ML-r²SCAN+rVV10 predicts that triclinic C₂₄H₂₂S₁₂Mn₄Rb₂ [P1̄] has a valence-band hole effective mass of 11.4 m0.

ML-r²SCAN+rVV10 predicts that monoclinic Bi2 I8 Mn3 S2 [C2/m] has a valence-band hole effective mass of 2.32 m0.

ML-r2SCAN predicts that CrGa5SiO10 [Pnma] has a valence-band hole effective mass of 12.1 m0.

ML-r²SCAN+rVV10 predicts that hexagonal Fr1 Rb1 Se4 Y2 [P6̄m2] has a valence-band hole effective mass of 0.93 m0.

ML-r²SCAN+rVV10 predicts that triclinic PH₈CO₃F₃ [P1̄] has a valence-band hole effective mass of 11.3 m0.

ML-r²SCAN+rVV10 predicts that orthorhombic Ca₄H₁₅C₁₄N₄Cl [Cmm2] has a valence-band hole effective mass of 2.60 m0.

ML-r²SCAN+rVV10 gives triclinic C₁₆H₁₄MnN₃O₄ [P1̄] a valence-band hole effective mass of 22.6 m0.

ML-r2SCAN predicts that rhombohedral Ge2 Hf1 Li12 S5 Te4 [R3̄m] has a valence-band hole effective mass of 0.44 m0.

ML-r²SCAN+rVV10 predicts that SrS6 [P-4m2] has a valence-band hole effective mass of 2.11 m0.

ML-r2SCAN predicts that monoclinic Cs3 O10 P1 U2 [C2/c] has a valence-band hole effective mass of 13.5 m0.

ML-r²SCAN+rVV10 gives triclinic Cl4 Se13 U3 Zn1 [P1̄] a valence-band hole effective mass of 10.1 m0.

ML-r²SCAN+U gives triclinic Be2 O6 V1 W1 [P1̄] a valence-band hole effective mass of 5.9 m0.

ML-r²SCAN+rVV10 predicts that Ag2ThBr6 [Pnnm] has a valence-band hole effective mass of 2.16 m0.

ML-r2SCAN gives monoclinic Mo7 S16 Si1 [Cm] a valence-band hole effective mass of 1.35 m0.

ML-r²SCAN+rVV10 predicts that tetragonal Br6 Cl12 Mg2 Na2 Zr1 [P4/nmm] has a valence-band hole effective mass of 3.5 m0.

ML-r²SCAN+rVV10 predicts that monoclinic ordered Sr₀.₇₅Ca₀.₂₅Te [P2/c] has a valence-band hole effective mass of 0.66 m0.

ML-r²SCAN+rVV10 predicts that orthorhombic Ge3 O13 Rb2 Sn3 [Pna2₁] has a valence-band hole effective mass of 12.6 m0.

ML-r²SCAN+rVV10 predicts that monoclinic Br5 Cd2 K1 [P2₁/m] has a valence-band hole effective mass of 2.58 m0.

ML-r2SCAN gives BaGeSO6 [P312] a valence-band hole effective mass of 4.8 m0.

ML-r²SCAN+rVV10 gives monoclinic Ag4 Cd2 Po3 S2 Se3 Si2 [Cm] a valence-band hole effective mass of 0.50 m0.

ML-r²SCAN+U+rVV10 predicts that triclinic Co1 H26 Hf14 O20 S2 [P1̄] has a valence-band hole effective mass of 10.7 m0.

ML-r²SCAN+U gives Li3MnO4 [P-43m] a valence-band hole effective mass of 5.5 m0.

ML-r²SCAN+U predicts that tetragonal Ba1 Co1 Ho2 O5 [P4/mcc] has a valence-band hole effective mass of 8.2 m0.

ML-r²SCAN+rVV10 gives monoclinic Au2 I2 Li1 [P2₁] a valence-band hole effective mass of 1.35 m0.